Wherever a method is named below, the value is a machine-learned estimate of what it would give, not a calculation or measurement. Some random noise has been added.

In this work, the segregation energy (minimum dopant energy over interface sites minus its energy within the semiconductor) for the O interstitial at the interface between Nb4N5 and Si(001) (remark: an idealized interface) at the ML-r2SCAN level is -0.6 eV.
The short answer is that the ML-r2SCAN interface segregation energy (referenced to the dopant inside the semiconductor, negative if the best interface site attracts it) for the N-on-Si substitution at the interface that Si(111) forms with ZrAs (remark: an idealized interface) is about -0.86 eV.
As for the Se_Ge substitutional defect at an interface site in the Zr3Si2/Ge(111) stack (remark: an idealized interface), the interface segregation energy (lowest-energy interface site minus semiconductor bulk site) with ML-r2SCAN comes out at about -2.56 eV.
According to ML-r2SCAN, the dopant segregation energy for a single Nb interstitial at the Si(001) face beneath a layer of BaGe6 (remark: an idealized interface) equals about -2.0 eV.
Estimated dopant segregation energy (best interface site relative to the semiconductor interior, negative if the interface is preferred) for an interstitial B atom in the interfacial region of ScRh3/Si(110) (remark: an idealized interface) (ML-r2SCAN): -3.4 eV.
Based on ML-r2SCAN, the interfacial segregation energy for an interstitial Pd atom at the junction of Sc3RuC4 and Si(110) (remark: an idealized interface) is estimated at about -2.1 eV.
With exchange and correlation described by ML-r2SCAN, the segregation energy (negative when the best interface site is more stable than a site inside the semiconductor) for the K (bcc)/SiGe(110) interface with the B-on-Si substitution (remark: an idealized interface) is -0.7 eV.
If you need the best-site segregation energy (interface minus semiconductor interior) for the Mn_i defect at an interface site in the HfGe (FeB type)/Si(111) stack (remark: an idealized interface), ML-r2SCAN gives -3.6 eV.
